Formula	Space group	System	Theory	Remark	Result
Sc₄Mg₃Pd	P4/mmm, no. 123	-	ML-r2SCAN	-	formation energy -0.3 eV/atom
ZnSe	F-43m	N on Se's site, in the growth that favours it most	ML-r2SCAN with HSE06 band edges	further charges may be stable	formation energy with Fermi level in mid gap 1.7 eV
Cs₂ZrHgF₆	P4/mmm, no. 123	-	ML-HSE06	-	estimated band gap 3.6 eV
hexagonal Ru₂B₃(101̄2)/cubic BaTe(100) junction	-	-	ML-r2SCAN+rVV10	this method failed a lab check	work of separation 1.3 J/m²
I41/amd Sn(100) on R-3 Ba2BiSbO6(01-12)	-	-	ML-r2SCAN+rVV10	this method failed a lab check	work of separation 0.7 J/m²
Ba₃Sr₄Mg₃Ga₂Mo	Ima2, no. 46	-	ML-r2SCAN	-	estimated band gap 0.0 eV
AlF₃(011̄2)/Sn(100) interface	-	-	ML-r2SCAN+rVV10	this method failed a lab check	work of separation 0.3 J/m²
Gd2MnMo	Cm	-	ML-r2SCAN	without LO-TO splitting	highest zone-center phonon 238 cm-1
Ga4SbP3	P-43m	-	ML-r2SCAN+rVV10	without LO-TO splitting	highest zone-center phonon 359 cm-1
RuPd4Hg	F-43m	-	ML-r2SCAN, quasi-harmonic to first order	-	mean linear thermal expansion at 300 K by r2SCAN 14 10⁻⁶/K
Ga₀.₈₁₂₅In₀.₁₈₇₅As/GaAs interface grown on Al₀.₇₅Ga₀.₂₅P(001)	-	-	ML-HSE06 + spin-orbit coupling	this method failed a lab check	hole barrier from the first layer into the second 0.1 eV
non-crystalline germanium-silicon-antimony-tellurium (36 at.% Ge, 26 at.% Si, 11 at.% Sb and 27 at.% Te)	-	-	ML-r2SCAN	a learned potential made the glass	static dielectric constant 22